Approximate values from a learned model for known or invented materials (not simulated directly):

Task: estimate the ML-HSE06 result for glaserite-type K3NaMo2O8 (P-3m1).
Answer: predicted bandgap 6.08 eV